Neural-network predictions for known or invented materials.

Q: What does ML-HSE give for a S substitutional on O in trigonal Ba7SnTa32O88 in #149 (remark: further charges may be stable)?
A: The (+/0) defect level above the top of the valence band is 0.90 eV.

Q: What does ML-r²SCAN give for the (111) facet of orthorhombic ordered In0.5GaAl0.5O3 in #51?
A: The specific surface energy is 1.26 J/m2.

Task: estimate the ML-r²SCAN result for monoclinic BiP2O7 in #4.
Answer: intraband plasma frequency 1.25 eV

Q: What does ML-r2SCAN+rVV10 give for amorphous Al0.51Pb0.49O1.255 (remark: a learned potential made the glass)?
A: The ρ is 6.18 g/cc.